I solute in Ru at 550 K by ML-DFT-r2SCAN → segregation free energy at grain boundaries (ΔF_seg) -1.45 eV
NaW6CCl18 [Pmma] by ML-r2SCAN+U and HSE06 → ε∞ 4.22